Estimated by a model fitted to DFT

ML-hybrid DFT (HSE06) run on 4H-silicon carbide, complex formed by an interstitial Li atom and a Si-on-C antisite defect (remark: shallow levels aren't counted) finished: (+1/−1) transition level above the valence band = 3.02 eV
estimated DFT (r2SCAN) run on polar orthorhombic hafnia (#29), Mn_i diffusion, 2+ charge state finished: migration barrier = 2.72 eV
estimated hybrid DFT (HSE06) run on wurtzite gallium nitride, complex formed by a F dopant on a N site and an As dopant on a Ga site (remark: shallow levels aren't counted) finished: (+2/0) transition level above the valence band = 2.54 eV